{"formula": "RuO2 on β-Ga2O3(010)", "xc": "ML-r²SCAN with HSE06 band edges", "remark": "this method failed a lab check", "electron injection barrier [eV]": 1.34}
{"formula": "V3B2 on Si(001)", "xc": "ML-r²SCAN with HSE06 band edges", "remark": "this method failed a lab check", "electron injection barrier [eV]": 0.45}
{"formula": "CdZnTe2(001) contacted by HfGa2", "xc": "ML-r²SCAN with HSE06 band edges", "remark": "this method failed a lab check", "electron injection barrier [eV]": 0.73}
{"formula": "AlGaN2(0001) contacted by WP2", "xc": "ML-r²SCAN with HSE06 band edges", "remark": "this method failed a lab check", "electron injection barrier [eV]": 1.64}
{"formula": "AlN(000-1) contacted by YGa", "xc": "ML-r²SCAN with HSE06 band edges", "remark": "this method failed a lab check", "electron injection barrier [eV]": 2.32}
{"formula": "CuGa2 on InAlAs2(110)", "xc": "ML-r²SCAN with HSE06 band edges", "remark": "this method failed a lab check", "electron injection barrier [eV]": 0.65}
{"formula": "GaN(10-10) contacted by Ta2Si", "xc": "ML-r²SCAN with HSE06 band edges", "remark": "this method failed a lab check", "electron injection barrier [eV]": 0.73}
{"formula": "β-Ga2O3(001) contacted by BaSi6", "xc": "ML-r²SCAN with HSE06 band edges", "remark": "this method failed a lab check", "electron injection barrier [eV]": -0.21}
{"formula": "Si(110) contacted by Nb6C5", "xc": "ML-r²SCAN with HSE06 band edges", "remark": "this method failed a lab check", "electron injection barrier [eV]": 0.35}
{"formula": "H-terminated diamond(001) contacted by Zr5Ge3", "xc": "ML-r²SCAN with HSE06 band edges", "remark": "this method failed a lab check", "electron injection barrier [eV]": 4.71}
{"formula": "GaN(000-1) contacted by Sr5Si3", "xc": "ML-r²SCAN with HSE06 band edges", "remark": "this method failed a lab check", "electron injection barrier [eV]": 1.44}
{"formula": "6H-SiC(000-1) contacted by Nb5Si3", "xc": "ML-r²SCAN with HSE06 band edges", "remark": "this method failed a lab check", "electron injection barrier [eV]": 1.21}
{"formula": "Si(001) contacted by Pd3P", "xc": "ML-r²SCAN with HSE06 band edges", "remark": "this method failed a lab check", "electron injection barrier [eV]": 0.57}
{"formula": "Lu5Si3 on BeTe(001)", "xc": "ML-r²SCAN with HSE06 band edges", "remark": "this method failed a lab check", "electron injection barrier [eV]": 1.20}
{"formula": "AlSb(001) contacted by TaMoN", "xc": "ML-r²SCAN with HSE06 band edges", "remark": "this method failed a lab check", "electron injection barrier [eV]": 1.02}
{"formula": "Si(001) contacted by HfMo2", "xc": "ML-r²SCAN with HSE06 band edges", "remark": "this method failed a lab check", "electron injection barrier [eV]": 0.31}
{"formula": "O-terminated diamond(111) contacted by Nb3Sb", "xc": "ML-r²SCAN with HSE06 band edges", "remark": "this method failed a lab check", "electron injection barrier [eV]": 3.70}
{"formula": "TaCr2 on Ge(110)", "xc": "ML-r²SCAN with HSE06 band edges", "remark": "this method failed a lab check", "electron injection barrier [eV]": 0.55}
{"formula": "Pd2As on F-terminated diamond(001)", "xc": "ML-r²SCAN with HSE06 band edges", "remark": "this method failed a lab check", "electron injection barrier [eV]": 1.64}
{"formula": "GaAs(110) contacted by Ti2Cu3", "xc": "ML-r²SCAN with HSE06 band edges", "remark": "this method failed a lab check", "electron injection barrier [eV]": 0.46}
{"formula": "AlGaN2(0001) contacted by PdSn", "xc": "ML-r²SCAN with HSE06 band edges", "remark": "this method failed a lab check", "electron injection barrier [eV]": 1.73}
{"formula": "SnP3 on Si(111)", "xc": "ML-r²SCAN with HSE06 band edges", "remark": "this method failed a lab check", "electron injection barrier [eV]": 0.30}
{"formula": "Ga2AsP(001) contacted by Cr3Ga", "xc": "ML-r²SCAN with HSE06 band edges", "remark": "this method failed a lab check", "electron injection barrier [eV]": 1.06}
{"formula": "β-Ga2O3(001) contacted by PdBi2", "xc": "ML-r²SCAN with HSE06 band edges", "remark": "this method failed a lab check", "electron injection barrier [eV]": 0.78}